These notes report only estimates from a machine-learned model of what the named methods would give, not calculations or measurements. Some random noise has been added.

The ML-estimated r2SCAN value of the segregation energy (final minus initial energy as the dopant leaves the semiconductor interior for the best interface site) for the Os/Si(110) interface with F at an interstitial site (remark: an idealized interface) is about -1.8 eV.
If you need the segregation energy (negative when the best interface site is more stable than a site inside the semiconductor) for interstitial Zr at the Si(001) face beneath a layer of RhSb (relaxed from COD 9009911) (remark: an idealized interface), ML-estimated r2SCAN gives about -2.5 eV.
Checked the ML-estimated HSE06 pair binding energy (energy of the isolated neutral defects minus that of the neutral pair) for Cu occupying one La site immediately neighbouring substitutional Y on the La site in La2O3 and got about 0.2 eV.
The entry for a pair of adjacent defects in Ge comprising one Cu atom in an interstitial position and substitutional Ba records the ML-estimated HSE06 defect binding energy (pair and separate parts all uncharged, positive means bound) as 2.3 eV.
Note on an added N atom on top of the layer as a nearest neighbour of the Re_W substitutional defect in monolayer WS2: neutral-pair binding energy with ML-estimated HSE06 is 0.7 eV.
